Estimates from a network trained on simulations for possibly hypothetical materials.

[ML-r²SCAN+rVV10] hexagonal Cd₆Nb₉RbGeC₆ (P6₃mc, no. 186): cohesive energy per atom = 5.64 eV atom⁻¹
[ML-r²SCAN] rhombohedral Ru₃B (R-3c, no. 167): spectral position of the reflectivity minimum = 436 nm
[ML-r²SCAN] monoclinic Rh₃Pt₄Ag₄Be₂Na (C2, no. 5): Θ_D = 278 K
[ML-r²SCAN] monoclinic Sn₂MnY₂ (C2/m, no. 12): stiffness matrix element C13 = 32 GPa